formula  space group  system  method  result
cubic Cr6ZnSn  Fm-3m  -  ML-DFT-r2SCAN  electronic DOS g(E_F) 0.316 per eV per atom
tetragonal InGaSb2  I-42d  (110) face  ML-r2SCAN+rVV10  directionally averaged tensile surface stress 0.50 N/m
trigonal Ga5AlO9  P-3  -  ML-r2SCAN+U  refr. index 1.95
Ti2Co3In  P-3m1  -  ML-DFT-r2SCAN  DOS spin polarization at E_F 96 %